Estimates for ideal, clean interfaces

Formula & Functional & Remark & Result \\
\hline
LaMg3(111) [Fm-3m]/TbHg(111) [Pm-3m] stack & ML-predicted r2SCAN+rVV10 & - & work per unit area to separate the interface into two free surfaces 2.56 J/m^2 \\
LaZn(100) [Pm-3m]/BaTe2(101) [I4/mcm] stack & ML-predicted r2SCAN+rVV10 & this method failed a lab check: work of separation & work per unit area to separate the interface into two free surfaces 2.45 J/m^2 \\
Ti5Te4(110) [I4/m]/HfC(100) [Fm-3m] stack & ML-predicted r2SCAN+rVV10 & - & work per unit area to separate the interface into two free surfaces 0.86 J/m^2 \\
Ti2C(100) [Fd-3m]/PbSe(100) [Fm-3m] stack & ML-predicted r2SCAN+rVV10 & this method failed a lab check: work of separation & work per unit area to separate the interface into two free surfaces 2.22 J/m^2 \\
Bi(0001) on top of CaO(001) (rock salt structure) & ML-predicted r2SCAN+rVV10 & this method failed a lab check: a work of adhesion's change between two substrates & reversible work per unit area to separate the interface into two free surfaces 0.4 J/m^2 \\
P63/mmc Mg(10-10) on I4/mmm Ba4Sb2O(101) & ML-predicted r2SCAN+rVV10 & this method failed a lab check: work of separation & work per unit area to separate the interface into two free surfaces 0.78 J/m^2 \\
V3Si(111) [Pm-3n]/Pd2Si(0001) [P-62m] stack & ML-predicted r2SCAN+rVV10 & - & work per unit area to separate the interface into two free surfaces 4.73 J/m^2 \\
P63/mmc Hf(10-10) on Fm-3m ZrB12(100) & ML-predicted r2SCAN+rVV10 & - & work per unit area to separate the interface into two free surfaces 5.39 J/m^2 \\
Cmcm TiSi2(010) on Pm-3n Mo3Ge(100) & ML-predicted r2SCAN+rVV10 & - & work per unit area to separate the interface into two free surfaces 4.63 J/m^2 \\
NdZn(111) [Pm-3m]/SnO(001) [P4/nmm] stack & ML-predicted r2SCAN+rVV10 & this method failed a lab check: work of separation & work per unit area to separate the interface into two free surfaces 1.3 J/m^2 \\
Ti5Si3(10-10) [P63/mcm]/PbSe(110) [Fm-3m] stack & ML-predicted r2SCAN+rVV10 & this method failed a lab check: work of separation & work per unit area to separate the interface into two free surfaces 2.19 J/m^2 \\
WC(10-11) [P-6m2]/Co2FeAl(110) [Fm-3m] stack & ML-predicted r2SCAN+rVV10 & - & work per unit area to separate the interface into two free surfaces 4.15 J/m^2 \\
Cd(0001) [P63/mmc]/PrN(100) [Fm-3m] stack & ML-predicted r2SCAN+rVV10 & this method failed a lab check: work of separation & work per unit area to separate the interface into two free surfaces 0.87 J/m^2 \\
BiVO4(11-1) [C2/c]/Si(111) [Fd-3m] stack & ML-predicted r2SCAN+rVV10 & - & work per unit area to separate the interface into two free surfaces 1.57 J/m^2 \\
Pnnm NiSb2(010) on P4/mmm FePt(101) & ML-predicted r2SCAN+rVV10 & - & work per unit area to separate the interface into two free surfaces 1.9 J/m^2 \\
Im-3m Na(100) on F-43m ScAuSn(100) & ML-predicted r2SCAN+rVV10 & this method failed a lab check: work of separation & work per unit area to separate the interface into two free surfaces 1.19 J/m^2 \\